Estimated by a model fitted to DFT

According to surrogate hybrid DFT (HSE06), silver incorporated on the aluminum sublattice complexed with chlorine incorporated on the nitrogen sublattice in wurtzite aluminum nitride [P63mc] (remark: shallow levels aren't counted) has a transition level above valence band (0/-2) of 5.57 eV.